Surrogate-model predictions

When a complex of Ba at a site normally held by Hf and one As atom in place of a host Hf atom at nearest-neighbour separation in monoclinic HfO2 is calculated with ML-predicted HSE06 (remark: shallow levels aren't counted), the +2/+1 thermodynamic level below the CBM is 5.25 eV. When Br substituting for Te as a nearest neighbour of As substituting for Zn in ZnTe (F-43m) is calculated with ML-estimated HSE06 (remark: shallow levels aren't counted), the transition level above valence band (+2/0) is 0.66 eV. We ran ML-estimated HSE06 on Cr interstitial carrying total charge +2 in SnO (tetragonal) and found that its hopping barrier for long-range diffusion is 0.72 eV. We ran ML-predicted HSE06 on Pt substituting for C in the first coordination shell of substitutional Ti on the Si site in 4H-SiC (P63mc) and found that its binding energy when E_F lies at the valence band's top is 0.84 eV. We ran estimated HSE06 on interstitial C in the -1 charge state in Ge (Fd-3m) (diamond-cubic) and found that its kinetic barrier to long-range diffusion is 0.52 eV. When the nearest-neighbour configuration of a single Ni interstitial and a single Cr interstitial in rhombohedral LaAlO3 (R-3c) is calculated with estimated HSE06, the binding energy (positive if they attract) (Cr_i(+1) + Ni_i(0) → Cr_i–Ni_i(+1)) is 0.56 eV. When one Cl atom in place of a host O atom and one Re atom in place of a host Zn atom on neighbouring sites in wurtzite ZnO is calculated with ML-HSE06 (remark: shallow levels aren't counted), the transition level below conduction band (+3/+2) is 1.19 eV. When a nearest-neighbor pair of Zr replacing a Sc atom and In at a Sc site in bixbyite Sc2O3 is calculated with surrogate HSE06 (remark: shallow levels aren't counted), the transition level above valence band (-1/-3) is 5.64 eV.